# Values estimated by a neural network for possibly hypothetical materials

Within ML-HSE06, K7BaCr7AsSe14N (space group P-1, triclinic) is found to have an estimated Eg of 0.54 eV.
Within ML-r2SCAN, amorphous 33.1Al2O3–24.4La2O3–42.5SiO2 (mol%) (remark: a learned potential made the glass) is found to have an estimated bandgap energy with band tails included of 4.34 eV.
Within ML-r2SCAN, a-Sb44Te32Se24 (remark: a learned potential made the glass) is found to have a static dielectric constant of 41.6.
Within ML-r²SCAN+rVV10, the Nb (110)–MgWO4 (010) (wolframite structure) interface (remark: this method failed a lab check) is found to have a work of separation W_sep of 1.48 J/m².
Within ML-HSE06, Lu2GeCl2 (space group R-3m, rhombohedral) is found to have a high-frequency dielectric constant of 9.2.
Within ML-G0W0 with spin-orbit coupling, Al2InGa2Sb4As (space group P21, monoclinic) is found to have an estimated Eg of 1.18 eV.
Within ML-HSE06, a-Si0.55Y0.26La0.19O0.963N0.542 (remark: a learned potential made the glass) is found to have an estimated bandgap energy with band tails included of 4.29 eV.
a PdBi2 contact to 1L-antimonene was studied in ML-r²SCAN+rVV10 with HSE06 band edges (remark: this method failed a lab check), where its barrier height ΦBn equals 0.55 eV.
The (0001) surface of Sc2WO6 (space group P321) was studied in ML-r²SCAN+rVV10, where its specific surface energy equals 1.30 J/m².
Within ML-r2SCAN, a LaC2/InP (110) stack is found to have a γ_int of -0.46 J/m².
Si_{As} in Ag3AsSe4 (space group Pmn21, orthorhombic) (in the growth that favours it most) was studied in ML-r²SCAN+rVV10 with HSE06 band edges (remark: further charges may be stable), where its formation energy with the Fermi level at midgap equals 0.24 eV.
HfSiO4 with a largely disordered Tl3Ti metal gate was studied in ML-r2SCAN (remark: a learned potential made the glass), where its work per unit area to separate the interface without relaxation equals 0.79 J/m².
Within ML-r2SCAN, magnesium tantalate (MgTa2O6) (space group Pmn21, orthorhombic) (remark: without LO-TO splitting) is found to have a highest phonon wavenumber at q = 0 (without LO–TO splitting) of 930 1/cm.
Within an ML model of a dielectric-dependent hybrid + SOC, the junction between PbGeO3 and LaInO3, strained to GdScO3 (001) (remark: this method failed a lab check) is found to have a ΔEc (LaInO3 relative to PbGeO3) of 3.34 eV.
Ba2AgAlAs2Se (space group R3m, rhombohedral) was studied in ML-HSE06, where its estimated Eg equals 0.84 eV.
Within an ML model of a dielectric-dependent hybrid + SOC, the junction between CaSn0.5Ti0.5O3 and CaSnO3, strained to PbTiO3 (001) (remark: this method failed a lab check) is found to have a ΔEc (CaSnO3 relative to CaSn0.5Ti0.5O3) of -0.59 eV.
As_{Ag} in CaLaAgTe3 (space group P21/m, monoclinic) was studied in ML-HSE06 (remark: further charges may be stable), where its ε(+1/0) − Ev equals 0.72 eV.
Within ML-r²SCAN+rVV10, amorphous 46.6MgO–22.7Nb2O5–30.7SiO2 (mol%) (remark: a learned potential made the glass) is found to have a formation energy per atom of -2.93 eV atom⁻¹.
Within ML-r2SCAN, a-Si0.55Ta0.39Mg0.06O1.252N0.589 (remark: a learned potential made the glass) is found to have an estimated bandgap energy with band tails included of 2.50 eV.
The (114) surface of ZnIn (space group I41/a) was studied in ML-r2SCAN, where its work function equals 4.07 eV.
an Al (100) contact to 1L-HfS2 was studied in ML-r²SCAN+rVV10, where its energy per unit area to separate the interface into unrelaxed slabs equals 0.39 J/m².
Within ML-r²SCAN+rVV10, Cs38InH28Br13 (space group C2/m, monoclinic) is found to have an E_form of -0.86 eV atom⁻¹.
Within ML-r2SCAN, a (120)-oriented surface of Cu8Al7AsO16 (space group C2/m, monoclinic) is found to have an ionization potential of 4.74 eV.
Within ML-r²SCAN with HSE06 band edges, a BeCu/Si (110) stack, with segregated Au (remark: this method failed a lab check) is found to have a barrier height ΦBn of 0.55 eV.
Within ML-r²SCAN+rVV10, amorphous 52.5In2O3–27.9SnO2–11.5Al2O3–8.2ZrO2 (mol%) (remark: a learned potential made the glass) is found to have a formation energy per atom of -2.07 eV atom⁻¹.
Within ML-r2SCAN, AcPaTe2 (space group Cmmm, orthorhombic) is found to have an estimated Eg of 0.00 eV.
In2ZrBr2Se4 (space group C2/m, monoclinic) was studied in ML-r²SCAN+rVV10, where its estimated Eg equals 1.05 eV.
V_{B}⁰ in TiMn3Si8B48 (space group P1, triclinic) (B-rich) was studied in ML-r2SCAN, where its energy of formation equals 1.53 eV.
the Au (111)/SnO (001) contact was studied in ML-r²SCAN+rVV10 with HSE06 band edges (remark: this method failed a lab check), where its barrier height ΦBn equals -0.24 eV.
the junction between Hg0.6875Cd0.3125Te and Zn0.0625Mg0.9375Te, strained to CdTe (001) was studied in ML-HSE06 + SOC (remark: this method failed a lab check), where its ΔEc (Zn0.0625Mg0.9375Te relative to Hg0.6875Cd0.3125Te) equals 1.72 eV.
LaHf3Al4Pd2Pt2 (space group C2/m) was studied in ML-r2SCAN, where its estimated Eg equals 0.00 eV.
Within ML-r2SCAN, Zr3Pb on amorphous HfO2 (remark: a learned potential made the glass; this method failed a lab check) is found to have a gate electrode EWF of 3.53 eV.